Neural-network predictions for materials that may not exist (not simulated directly)

According to ML-HSE06, cuspidine-type Nd4Ga2O9 has an ion-clamped dielectric constant of 3.60.
At the ML-r2SCAN level, titanium aluminum carbide (Ti3Al3C) in Fd-3m shows a ρ(300 K) of 123 μΩ cm.
At the ML-r2SCAN level, a (201) slab of molybdenum chromium boride (Mo2CrB2) in P4/mbm shows a surface energy of 3.02 J m-2.
According to ML-r2SCAN, the Eu/AlN(000-1) contact has a γ_int of 1.08 J m-2.
According to ML-r²SCAN+rVV10, amorphous Sn0.44Ge0.33Si0.23O2 (remark: a learned potential made the glass) has a tensile modulus of 77 GPa.
According to ML-r2SCAN, Y7Cr2In4Ir2Pt4 in Pm has a modulus of elasticity in shear of 37.7 GPa.
According to ML-r²SCAN+rVV10 with HSE06 band edges, Ag(100)/Ag3AsSe3(11-20) (remark: this method failed a lab check) has an n-type SBH of 0.88 eV.
According to ML-RPBE, a (112) slab of Ca6Lu3Fe2Si3Ge4 in P-4 has a RPBE adsorption energy of N of -1.25 eV.
At the ML model of the study of adsorption in HSE06 (starting from r²SCAN's structures) level, the (001) surface of Na3Ta7Te12 in C2/m shows a HSE06 adsorption energy of O of 0.87 eV.
According to an ML model of a learned potential, amorphous Al0.3Y0.28Ta0.22Si0.2O1.82 has a mass density (ρ) of 4.77 g/cm^3.
At the ML-r²SCAN+rVV10 level, an Ir(001)/LaPO4(001) stack (remark: this method failed a lab check) shows a work of separation of 1.07 J m-2.
At the ML model of a dielectric-dependent hybrid + SOC level, the BaSnO3/SrZrO3 interface, pseudomorphic on LaSc0.5In0.5O3(001) (remark: this method failed a lab check) shows an Ec(SrZrO3) - Ec(BaSnO3) of 2.76 eV.
According to ML-r²SCAN+U, barium nickel cobalt oxide (BaNiCo3O8) in R-3m (remark: without LO-TO splitting) has a top zone-centre optical mode of 633 cm⁻¹.
According to ML-r2SCAN, Pd9Ga2In in Pmmm has a bulk modulus B0 of 169 GPa.
According to ML-r²SCAN+rVV10 with HSE06 band edges, a Pb(001)/CaWO4(112) stack has an n-type SBH of 1.10 eV.
According to ML-r2SCAN, the H–C antisite pair in C14H6S4 in C2/c (charge: 0) has a swap energy ΔE_swap for two nearby atoms of 1.25 eV.